Estimates, from a fitted model

compound | ML-estimated energy gap [electron-volts]
Ag1 Cs1 In2 Se4: 1.6
Ce3 Ga1 S6: 1.9
In6 O10 Sn1: 3.4
Cu1 Hf1 Rb1 S3: 1.6
Ce₀.₃Sm₀.₇O₁.₉: 3.0
KSbAs₀.₄P₁.₆S₆: 2.6
CdNd2S4 (I-43d): 2.4
As₀.₃P₀.₇: 0.18